VCo (Pm-3m), interstitial Co diffusion, path: the easiest / ML-r2SCAN on a learned potential's paths / migration barrier E$_m$ 0.43 eV
(NH4)2Mo2O8 (P-1) / ML-r2SCAN+rVV10 (remark: without LO-TO splitting) / highest phonon wavenumber at q = 0 (without LO–TO splitting) 3614 cm^-1
MgNiAl$_4$O$_8$ (P1) / ML-hybrid DFT (HSE06) / predicted bandgap energy 5.25 eV
Ru (0001) in contact with fluorite-type ThO$_2$ (111) / ML-r2SCAN+rVV10 with HSE06 band edges / φ$_{Bn}$ 2.50 eV
Co (0001) in contact with δ-MoN-type MoN (0001) / ML-r2SCAN+rVV10 (remark: this method failed a lab check) / work of separation W$_{sep}$ 3.54 J/m2
HfAl3Si (Cmme), Al and Hf on each other's sites, charge: 0 / ML-DFT (r2SCAN) / total energy change on exchanging the positions of two nearby atoms 2.06 eV
LiCuAl$_2$S$_4$ (P1), Tm$_\text{Al}$ / ML-hybrid DFT (HSE06) (remark: further charges may be stable; 4f levels left out) / E(+/0) - E$_{VBM}$ 0.23 eV
Ca$_7$CuIr$_{16}$O$_{48}$ (P31m), (10-10)-oriented surface / ML-DFT (r2SCAN) / surface energy γ 1.07 J/m2
Ge$_3$C$_6$O$_6$N$_2$H$_{14}$ (P2$_1$2$_1$2) / ML-G0W0 with spin-orbit coupling / predicted bandgap energy 7.13 eV
cubic NaI (100) deposited on cubic InP (111)B / ML-r2SCAN+rVV10 (remark: this method failed a lab check) / work of separation W$_{sep}$ 0.46 J/m2
CsNaV2O6 (C2/c) / ML-DFT (r2SCAN) / effective mass (holes) 9.9 m_e
Au$_{17}$InAl$_{18}$Se$_{36}$ (Amm2) / ML-hybrid DFT (HSE06) / predicted bandgap energy 1.09 eV